Surrogate-model predictions

crystal  symmetry  system  theory  remark  result
β-gallium sesquioxide  C2/m  defect pair of an iodine atom occupying an oxygen lattice site and an yttrium atom occupying a gallium lattice site  surrogate HSE  shallow levels aren't counted  transition level above valence band (+4/+3) 0.45 eV
monoclinic zirconium(IV) oxide  -  defect pair of the cobalt interstitial and the sodium interstitial  surrogate HSE  shallow levels aren't counted  transition level above valence band (+1/0) 4.54 eV
monoclinic HfO2  P21/c  C on Hf's site next to Sn on Hf's site  ML-predicted HSE  shallow levels aren't counted  transition level above valence band (-4/-6) 5.47 eV
wurtzite gallium mononitride  -  defect pair of a magnesium atom occupying a gallium lattice site and a gallium monovacancy  ML-HSE  shallow levels aren't counted  transition level above valence band (-2/-3) 2.14 eV
tungstenite (tungsten(IV) sulfide)  P6_3/mmc  defect pair of a selenium atom occupying a sulfur lattice site and a strontium atom occupying a tungsten lattice site  surrogate HSE  shallow levels aren't counted  transition level above valence band (-1/-2) 0.78 eV
zinc-blende InP  F-43m  O on P's site next to interstitial Li  ML-HSE  shallow levels aren't counted  transition level above valence band (+2/+1) 0.79 eV
alpha-quartz silicon(IV) oxide  P3_221  defect pair of a beryllium atom occupying a silicon lattice site and the fluorine interstitial  ML-HSE  shallow levels aren't counted  transition level above valence band (0/-1) 1.62 eV
4H-carborundum  P6_3mc  defect pair of a selenium atom occupying a carbon lattice site and a vanadium atom occupying a carbon lattice site  surrogate HSE  shallow levels aren't counted  transition level above valence band (+1/0) 2.78 eV
2H-aluminium nitride  -  defect pair of a nitrogen monovacancy and the vanadium interstitial  ML-estimated HSE  shallow levels aren't counted  transition level above valence band (+2/+1) 2.77 eV
germanium-I  -  defect pair of a substitutional phosphorus dopant and a substitutional sulfur dopant  ML-estimated HSE  shallow levels aren't counted  transition level above valence band (+1/-1) 0.74 eV
bixbyite diindium trioxide  -  defect pair of a nitrogen atom occupying an oxygen lattice site and a phosphorus atom occupying an indium lattice site  ML-predicted HSE  shallow levels aren't counted  transition level above valence band (+5/+4) 0.9 eV
beta-trisilicon tetranitride  -  defect pair of a sodium atom occupying a silicon lattice site and a titanium atom occupying a silicon lattice site  ML-estimated HSE  shallow levels aren't counted  transition level above valence band (-2/-3) 2.5 eV
α-aluminum(III) oxide  R-3c  defect pair of a beryllium atom occupying an aluminum lattice site and a lanthanum atom occupying an aluminum lattice site  ML-predicted HSE  shallow levels aren't counted  transition level above valence band (+1/0) 1.2 eV
elemental silicon-I  -  defect pair of a substitutional aluminum dopant and a lattice vacancy  estimated HSE  shallow levels aren't counted  transition level above valence band (-1/-2) 1.08 eV
α-calcium difluoride  -  defect pair of a niobium atom occupying a calcium lattice site and a zirconium atom occupying a calcium lattice site  ML-HSE  shallow levels aren't counted  transition level above valence band (0/-1) 8.44 eV
zircon-type ZrSiO4  -  defect pair of a chlorine atom occupying an oxygen lattice site and a fluorine atom occupying an oxygen lattice site  ML-HSE  shallow levels aren't counted  transition level above valence band (0/-2) 5.99 eV
C  Fd-3m  interstitial C next to interstitial vanadium (V, which isn't a vacancy)  estimated HSE  shallow levels aren't counted  transition level above valence band (+2/+1) 0.55 eV
hafnon (hafnium(IV) silicate)  -  defect pair of a carbon atom occupying an oxygen lattice site and the hydrogen interstitial  estimated HSE  shallow levels aren't counted  transition level above valence band (+3/+1) 2.34 eV
2H-tungsten(IV) selenide  -  defect pair of a lutetium atom occupying a tungsten lattice site and an oxygen atom occupying a selenium lattice site  ML-HSE  shallow levels aren't counted  transition level above valence band (0/-1) 0.28 eV
zinc-blende ZnSe  F-43m  In on Zn's site next to interstitial Cr  ML-HSE  shallow levels aren't counted  transition level above valence band (+2/+1) 1.18 eV
zinc-blende SiGe  -  defect pair of a tin atom occupying a germanium lattice site and a silicon monovacancy, ordered alloy structure  ML-predicted HSE  shallow levels aren't counted  transition level above valence band (+1/0) 0.07 eV